These calculated values have been blurred a little, so none is exact.

For a S–Se defect pair (S_Si–Se_Si) in diamond cubic Si (Fd-3m, no. 227), approximate HSE06 gives the E(+1/+2) - E_VBM as about 1.26 eV.
Entry for a N–N defect pair (N_O–N_O) in alpha-quartz GeO2 (remark: the host may rearrange around N_O–N_O(+2)): approximate r2SCAN E(+1/+2) - E_VBM = about 0.99 eV.
The table lists the approximate PBE0 E(−1/0) - E_VBM for a Ca–Sc defect pair (Ca_Hf–Sc_Hf) in monoclinic HfO2 (P2_1/c, no. 14) (remark: the host may rearrange around Ca_Hf–Sc_Hf(0); the host may rearrange around Ca_Hf–Sc_Hf(-1)) as about 1.30 eV.
The E(−1/+1) - E_VBM that approximate PBE0 assigns to Al on La's site next to Hf on La's site in hexagonal La2O3 (P-3m1) is about 5.2 eV.
For reference, the approximate HSE06 E(+2/+3) - E_VBM for a N self-interstitial (N_i) in w-AlN is about -0.09 eV.
For an As–vacancy defect pair (As_Si–V_Si) in α-quartz SiO2 (remark: As_Si–v_Si(+1) may not be converged), the E(0/+1) - E_VBM expected from approximate PBE0 is 2.41 eV.
Density functional theory with approximate r2SCAN puts the E(0/+1) - E_VBM for a B–C defect pair (B_Si–C_O) in low quartz (SiO2) at about 3.07 eV.
The approximate PBE0 prediction for the E(−1/+1) - E_VBM of a vacancy–H defect pair (V_Si–H_i) in sinoite (Si2N2O) (remark: the host may rearrange around v_Si–H_i(+1); the host may rearrange around v_Si–H_i(-1)) is about 2.13 eV.
Approximate PBE0 | a Be–Cl defect pair (Be_Ga–Cl_O) in monoclinic Ga2O3 | E(0/+1) - E_VBM | 1.14 eV
For an As–H defect pair (As_B–H_i) in cubic BAs (F-43m, no. 216), the approximate HSE06 E(0/+1) - E_VBM is about 1.4 eV.
The approximate PBE0 result for the E(+1/+2) - E_VBM of a Hf–Hf defect pair (Hf_Al–Hf_Al) in wurtzite AlN (P6_3mc, no. 186) is about 3.85 eV.
The approximate r2SCAN number for the E(−3/+1) - E_VBM of a C-on-La substitution (C_La) in hexagonal La2O3 (remark: C_La(-3) can rearrange into a lower defect; C_La can rearrange into a lower defect; the host may rearrange around C_La(-3)) is 3.14 eV.
The value we adopt for the approximate HSE06 E(−1/0) - E_VBM of a Li–Si defect pair (Li_Ga–Si_Ga) in β-Ga2O3 is about 1.39 eV.
For a Ca–Li defect pair (Ca_Al–Li_Al) in wurtzite AlN (P6_3mc, no. 186) (remark: the host may rearrange around Ca_Al–Li_Al(+2); the host may rearrange around Ca_Al–Li_Al(+1)), the E(+1/+2) - E_VBM at the approximate PBE0 level of theory is about 0.90 eV.
The approximate HSE06 number for the E(0/+1) - E_VBM of a Cl–vacancy defect pair (Cl_S–V_S) in zinc-blende ZnS (F-43m, no. 216) (remark: the host may rearrange around Cl_S–v_S(0)) is about 2.84 eV.
For interstitial H in α-SnO (P4/nmm) (remark: at or just beyond a band edge in HSE06), the E(−1/+1) - E_VBM expected from approximate r2SCAN is 0.55 eV.
Question: For an O–O defect pair (O_i–O_i) in zinc-blende SiGe (ordered arrangement of the alloy atoms) (remark: O_i–O_i(+2) can rearrange into a lower defect; the host may rearrange around O_i–O_i(+2); at or just beyond a band edge in HSE06), what is the E(0/+2) - E_VBM in approximate HSE06? Answer: about -0.43 eV.
For the E(+1/+2) - E_VBM of a La-on-Zr substitution (La_Zr) in m-ZrO2 (remark: the host may rearrange around La_Zr(+1); the host may rearrange around La_Zr(+2)), approximate HSE06 yields about 0.60 eV.
